Values estimated by a neural network for materials that may not exist (not first-principles results):

## tantalum vanadium nickel oxide Ta2VNi3O10 (C2/m, #12)
ML-r²SCAN+U results
hole mass: 10.3 m_e

## Si0.125Ge0.875/Si0.125Ge0.78125Sn0.09375 on Si0.5Ge0.5(001)
ML-HSE06 + spin-orbit coupling results
remark: this method failed a lab check
electron barrier from the first layer into the second: -0.07 eV

## calcium hafnium oxide Ca2Hf3O8 (C2/m, #12)
ML-r²SCAN results
static permittivity: 14.8

## In0.1875Ga0.8125P/Ge heterojunction grown on GaAs0.25P0.75(001)
ML-HSE06 + spin-orbit coupling results
remark: this method failed a lab check
electron barrier from the first layer into the second: -0.26 eV